Learned estimates of DFT results for known or invented materials (not simulated directly).

We ran ML-DFT-HSE06 on BaCu3NbO5 (P-1) and found that its estimated band gap is 2.37 eV.
We ran ML-DFT-r2SCAN on the (10-10) surface plane of trigonal Ca24K11N36 (#162) and found that its surface energy is 0.60 J/m².